Surrogate-model predictions

{"formula": "Al2O3", "case": "Re_Al–V_Al complex in the -4 charge state, θ-phase", "xc": "ML-HSE06", "rate-limiting migration barrier [eV]": 2.87}